Surrogate-model predictions

anti-ThCr2Si2-type Gd$_2$BiO$_2$(101) on top of orthorhombic Rb$_2$PtS$_2$(001) by ML-r2SCAN+rVV10 (remark: this method failed a lab check: work of separation) => work of separation 0.54 J/m²
P63/mmc Ti3Al(0001) on Im-3m Mo(110) by ML-r2SCAN+rVV10 => work of separation 5.33 J/m²